Neural-network predictions for materials that may not exist (not simulated directly):

1. LuSc6CuO10 (P2_1): ML-r2SCAN hydrostatic bulk modulus 156 GPa